Surrogate-model predictions

* monoclinic O2Zr in P2_1/c, Mo hopping between interstitial positions, q = +4: ML-estimated hybrid DFT (HSE06) migration barrier 2.3 eV
* rock-salt CTi in Fm-3m, diffusion of the Sc_Ti-V_Ti complex: surrogate DFT (r2SCAN) migration barrier 5.13 eV
* garnet Al5O12Y3 in Ia-3d, Ta hopping between interstitial positions, q = +2: ML-hybrid DFT (HSE06) migration barrier 1.45 eV
* InP in F-43m, Y migration by the interstitial mechanism, zinc-blende, charge +3: ML-estimated DFT (r2SCAN) migration barrier 1.53 eV
* AlN in P63mc, Mn migration by the vacancy mechanism, wurtzite, on Al's site, paired with a vacancy of Al, charge -2: ML-DFT (r2SCAN) migration barrier 2.64 eV
* α-quartz O2Si in P3_221, Sb hopping between interstitial positions, q = +5: ML-hybrid DFT (HSE06) migration barrier 1.56 eV
* ZnTe (zinc telluride), Sb hopping between interstitial positions, q = +1: estimated DFT (r2SCAN) migration barrier 0.65 eV
* hexagonal BN in P6_3/mmc, Pd hopping between interstitial positions, q = +1: surrogate hybrid DFT (HSE06) migration barrier 0.17 eV